Learned estimates of DFT results for real and hypothetical materials.

We ran ML-r²SCAN+rVV10 with HSE06 band edges on Nb$_{2}$CS$_{2}$/single-layer antimonene (remark: this method failed a lab check) and found that its φ$_{Bn}$ is 1.6 eV.